Output of a DFT surrogate for possibly hypothetical materials (not simulated directly)

According to ML-r2SCAN+rVV10, SrHfO₃(010)/hexagonal La(0001) (remark: this method failed a lab check) has an ideal work of separation of 1.93 J/m^2. According to ML-r2SCAN+rVV10, Ru₂Si(010)/MgO₂H₂(0001) (remark: this method failed a lab check) has an ideal work of separation of 0.39 J/m^2.